{"compound": "amorphous Te71Ba22P7 oxide", "method": "ML-r²SCAN+rVV10", "remark": "a learned potential made the glass", "mass density (ρ) [g/cc]": 5.28}
{"compound": "InZr gate electrode on ZrO2", "method": "ML-DFT (r2SCAN)", "remark": "a learned potential made the glass", "ideal work of separation with unrelaxed surfaces [J m⁻²]": 2.14}
{"compound": "In (101) in contact with SnO2 (101) (rutile type)", "method": "ML-r²SCAN+rVV10 with HSE06 band edges", "φ_Bn [eV]": -0.29}
{"compound": "GaAs0.125P0.5625Sb0.3125/Ge interface grown on GaAs(001)", "method": "ML-HSE06 + spin-orbit coupling", "remark": "this method failed a lab check", "barrier height for holes going from the first layer to the second layer [eV]": -0.37}
{"compound": "Dy3Pt2Ge3", "space_group": "Cmcm", "system": "(100) surface", "method": "ML-DFT (r2SCAN)", "specific surface energy [J m⁻²]": 1.55}
{"compound": "RbAlTiO4", "space_group": "Pna2_1", "system": "temp. 300 K", "method": "ML-DFT (r2SCAN)", "lattice contribution to thermal conductivity in the isotopically pure limit [W/(m K)]": 1.25}
{"compound": "Mg2MnPd6", "space_group": "P4_2/mnm", "method": "ML-DFT (r2SCAN)", "shear modulus G [GPa]": 49}
{"compound": "La4AgBOsO11", "space_group": "P-31m", "method": "ML-r²SCAN+U", "predicted E_gap [eV]": 0.19}